amorphous P0.7Ti0.3O1.65 on GaN; ML-r²SCAN with hybrid band edges (remark: a learned potential made the glass; this method failed a lab check); conduction band offset (P$_{0.7}$Ti$_{0.3}$O$_{1.65}$ relative to GaN): 2.39 eV
amorphous Zr0.8Ti0.2O2 on monolayer MoS2; ML-r²SCAN with hybrid band edges (remark: a learned potential made the glass; this method failed a lab check); conduction band offset (Zr$_{0.8}$Ti$_{0.2}$O$_2$ relative to MoS$_2$): 1.48 eV
amorphous Ti0.8Y0.2O1.9 on InP; ML-r²SCAN with hybrid band edges (remark: a learned potential made the glass; this method failed a lab check); conduction band offset (Ti$_{0.8}$Y$_{0.2}$O$_{1.9}$ relative to InP): 1.40 eV
Ge–a-Sc$_{0.7}$Ge$_{0.3}$ON$_{0.43}$ interface; ML-r²SCAN with hybrid band edges (remark: a learned potential made the glass; this method failed a lab check); conduction band offset (Sc$_{0.7}$Ge$_{0.3}$O$_1$N$_{0.43}$ relative to Ge): 2.00 eV
MoTe$_2$ monolayer–a-Nb$_{0.9}$Hf$_{0.1}$S$_2$ interface; ML-r²SCAN with hybrid band edges (remark: a learned potential made the glass; this method failed a lab check); conduction band offset (Nb$_{0.9}$Hf$_{0.1}$S$_2$ relative to MoTe$_2$): 0.25 eV
4H-SiC–a-Hf$_{0.6}$La$_{0.4}$O$_{1.8}$ interface; ML-r²SCAN with hybrid band edges (remark: a learned potential made the glass; this method failed a lab check); conduction band offset (Hf$_{0.6}$La$_{0.4}$O$_{1.8}$ relative to 4H-SiC): 0.61 eV
MoTe$_2$ monolayer–a-BaO interface; ML-r²SCAN with hybrid band edges (remark: a learned potential made the glass; this method failed a lab check); conduction band offset (BaO relative to MoTe$_2$): 2.16 eV
MoSe$_2$ monolayer–a-Hf$_{0.6}$Si$_{0.4}$O$_{1.22}$N$_{0.52}$ interface; ML-r²SCAN with hybrid band edges (remark: a learned potential made the glass; this method failed a lab check); conduction band offset (Hf$_{0.6}$Si$_{0.4}$O$_{1.22}$N$_{0.52}$ relative to MoSe$_2$): 1.61 eV
GaN–a-Nb$_{0.8}$B$_{0.2}$O$_{2.3}$ interface; ML-r²SCAN with hybrid band edges (remark: a learned potential made the glass; this method failed a lab check); conduction band offset (Nb$_{0.8}$B$_{0.2}$O$_{2.3}$ relative to GaN): 0.82 eV
amorphous Al0.8Mg0.2O1.4 on monolayer MoTe2; ML-r²SCAN with hybrid band edges (remark: a learned potential made the glass; this method failed a lab check); conduction band offset (Al$_{0.8}$Mg$_{0.2}$O$_{1.4}$ relative to MoTe$_2$): 1.83 eV
InP–a-Sc$_{0.6}$La$_{0.4}$O$_{1.5}$ interface; ML-r²SCAN with hybrid band edges (remark: a learned potential made the glass; this method failed a lab check); conduction band offset (Sc$_{0.6}$La$_{0.4}$O$_{1.5}$ relative to InP): 2.60 eV
4H-SiC–a-Ti$_2$In$_2$O$_7$ interface; ML-r²SCAN with hybrid band edges (remark: a learned potential made the glass; this method failed a lab check); conduction band offset (Ti$_2$In$_2$O$_7$ relative to 4H-SiC): -0.74 eV
amorphous Ca0.6Nd0.4O1.2 on 4H-SiC; ML-r²SCAN with hybrid band edges (remark: a learned potential made the glass; this method failed a lab check; 4f levels left out); conduction band offset (Ca$_{0.6}$Nd$_{0.4}$O$_{1.2}$ relative to 4H-SiC): -0.52 eV
amorphous Ga2O3 on GaN; ML-r²SCAN with hybrid band edges (remark: a learned potential made the glass; this method failed a lab check); conduction band offset (Ga$_2$O$_3$ relative to GaN): 0.35 eV
4H-SiC–a-Y$_{0.7}$Zr$_{0.3}$O$_{1.65}$ interface; ML-r²SCAN with hybrid band edges (remark: a learned potential made the glass; this method failed a lab check); conduction band offset (Y$_{0.7}$Zr$_{0.3}$O$_{1.65}$ relative to 4H-SiC): 0.16 eV
GaN–a-La$_{0.8}$Sc$_{0.2}$O$_{1.5}$ interface; ML-r²SCAN with hybrid band edges (remark: a learned potential made the glass; this method failed a lab check); conduction band offset (La$_{0.8}$Sc$_{0.2}$O$_{1.5}$ relative to GaN): 1.74 eV
WS$_2$ monolayer–a-La$_{0.9}$Zn$_{0.1}$O$_{1.45}$ interface; ML-r²SCAN with hybrid band edges (remark: a learned potential made the glass; this method failed a lab check); conduction band offset (La$_{0.9}$Zn$_{0.1}$O$_{1.45}$ relative to WS$_2$): 3.36 eV
Ge–a-Hf$_{0.9}$Be$_{0.1}$O$_{1.9}$ interface; ML-r²SCAN with hybrid band edges (remark: a learned potential made the glass; this method failed a lab check); conduction band offset (Hf$_{0.9}$Be$_{0.1}$O$_{1.9}$ relative to Ge): 2.77 eV
SiGe–a-Sc$_{0.9}$Si$_{0.1}$O$_{1.55}$ interface; ML-r²SCAN with hybrid band edges (remark: a learned potential made the glass; this method failed a lab check); conduction band offset (Sc$_{0.9}$Si$_{0.1}$O$_{1.55}$ relative to SiGe): 2.18 eV
amorphous Al0.5Ta0.5O1.45N0.36 on Si; ML-r²SCAN with hybrid band edges (remark: a learned potential made the glass; this method failed a lab check); conduction band offset (Al$_{0.5}$Ta$_{0.5}$O$_{1.45}$N$_{0.36}$ relative to Si): 0.55 eV
MoSe$_2$ monolayer–a-Ti$_{0.7}$Hf$_{0.3}$O$_2$ interface; ML-r²SCAN with hybrid band edges (remark: a learned potential made the glass; this method failed a lab check); conduction band offset (Ti$_{0.7}$Hf$_{0.3}$O$_2$ relative to MoSe$_2$): 0.37 eV
GaN–a-Ge$_{0.8}$B$_{0.2}$O$_{1.9}$ interface; ML-r²SCAN with hybrid band edges (remark: a learned potential made the glass; this method failed a lab check); conduction band offset (Ge$_{0.8}$B$_{0.2}$O$_{1.9}$ relative to GaN): 1.41 eV
Si–a-Si$_{0.8}$Ge$_{0.2}$O$_2$ interface; ML-r²SCAN with hybrid band edges (remark: a learned potential made the glass; this method failed a lab check); conduction band offset (Si$_{0.8}$Ge$_{0.2}$O$_2$ relative to Si): 2.49 eV
amorphous Ta0.8Sn0.2O2.4 on GaN; ML-r²SCAN with hybrid band edges (remark: a learned potential made the glass; this method failed a lab check); conduction band offset (Ta$_{0.8}$Sn$_{0.2}$O$_{2.4}$ relative to GaN): 0.99 eV